Rough figures, taken from calculations and perturbed at random.

For a system consisting of a Mg_Ti-Sc_Ti pair in tetragonal strontium titanium oxide (remark: sensitive to the host's soft mode; the perfect host can distort, which the reference lacks), the approximate HSE06 hybrid DFT metastable E_CBM - E(−2/−3) is about 3.12 eV.
Note on the Sn_Hf defect in baddeleyite-type hafnium dioxide: metastable E_CBM - E(−1/−2) with approximate HSE06 hybrid DFT is about 1.48 eV.
The approximate HSE06 hybrid DFT result for the metastable E_CBM - E(+2/+1) of Sn on In's site next to a vacancy of O in InGaZnO4 (P2/m, an ordered alloy) is 1.24 eV.
Approximate HSE06 hybrid DFT predicts the metastable E_CBM - E(+2/+1) for C on N's site next to a vacancy of N in beta-Si3N4 (P63/m) to be 4.8 eV.
Approximate HSE06 hybrid DFT puts the metastable E_CBM - E(0/−1) for a Ca_Y-N_O pair in C-type yttrium(III) oxide at about 3.62 eV.
Approximate HSE06 hybrid DFT | O on N's site next to interstitial H in β-Si3N4 (P63/m) (remark: the host may rearrange around O_N–H_i(-4); some electrons of O_N–H_i(-4) may be the host's own; O_N–H_i(-4) may not be converged) | metastable E_CBM - E(−3/−4) | about 0.51 eV
The metastable E_CBM - E(+1/0) obtained with approximate HSE06 hybrid DFT for F on O's site next to a vacancy of O in hexagonal La2O3 (P-3m1) is -0.2 eV.
The approximate HSE06 hybrid DFT number for the metastable E_CBM - E(+1/0) of a Fe_Ga-S_O pair in β-gallia (C2/m) is about 2.70 eV.
The approximate HSE06 hybrid DFT metastable E_CBM - E(−1/−2) for an Al_Zr-Y_Zr pair in hafnium zirconate (Pc, ordered alloy) is about 4.36 eV.
Approximate HSE06 hybrid DFT puts the metastable E_CBM - E(+6/+5) for F on O's site next to N on O's site in rutile GeO2 (P42/mnm) (remark: F_O–N_O(+6) may not be converged; the host may rearrange around F_O–N_O(+6)) at 3.50 eV.
Note that the approximate HSE06 hybrid DFT metastable E_CBM - E(0/−1) for a S_O-O_i pair in monoclinic hafnium dioxide (P21/c) (remark: S_O–O_i(0) has rearranged away from the named sites) is 1.9 eV.
Question: For a vacancy of O next to interstitial H in Cu2O (Pn-3m) (remark: the atom fills the vacancy), what is the metastable E_CBM - E(+1/0) in approximate HSE06 hybrid DFT? Answer: 1.5 eV.
